Surrogate-model predictions

Q: What does estimated HSE06 give for the nearest-neighbour pair of the Sr-on-Hf substitution and the Na_Hf substitutional defect in monoclinic HfO2?
A: The binding energy of the pair in charge state 0 is 1.51 eV.